Estimates, from a fitted model

# ML-estimated melting point [K]; ML-estimated enthalpy of formation from the elements [eV/at.]
ZrLuSe: 2116 -1.32
KSc2I7: 816 -1.45
LuRhC2: 1948 -0.45
Cs3NdNi3I12: 860 -1.03
Li8TiO6: 1392 -2.39
Zr2Ge0.4Si0.6: 2435 -0.85
MnGa2GeSe6: 1096 -0.66
CSe: 312 0.64
H3ZnI5 [I4/mcm]: 357 -0.38
cesium hexabromobismuthate(III): 865 -1.55
SnBiOF5: 980 -2.39
Nb3B: 2340 -0.38
F3OP: 300 -2.68
TlPb2I5: 656 -0.62
Lu2Br3Cl3: 1155 -2.35
AgGa2: 562 -0.04
LuMnC2: 2207 -0.43
Cl4SrZn: 851 -2.14
MnNi2P: 1323 -0.52
In4Ba3O9: 1854 -2.30
Ba3Ir2: 1071 -0.17
PtPb2: 908 -0.24
Gd2Au3 [P-3m1]: 1691 -0.83
TeGaI7 [Pc]: 487 -0.33